Surrogate-model predictions

{"formula": "SrCl2(110) [Fm-3m] with a Cs2SnCl6(100) [Fm-3m] overlayer", "xc": "estimated r2SCAN+rVV10", "separation work [J/m^2]": 0.19}
{"formula": "B(10-11) [R-3m] with a Sb(0001) [R-3m] overlayer", "xc": "estimated r2SCAN+rVV10", "remark": "this method failed a lab check: work of separation", "separation work [J/m^2]": 1.86}
{"formula": "MnAs(10-10) [P6_3/mmc] with a ZrSi2(010) [Cmcm] overlayer", "xc": "estimated r2SCAN+rVV10", "separation work [J/m^2]": 2.07}
{"formula": "TiPtSn(100) [F-43m] with a TiN(100) [Fm-3m] overlayer", "xc": "estimated r2SCAN+rVV10", "remark": "this method failed a lab check: work of separation", "separation work [J/m^2]": 1.67}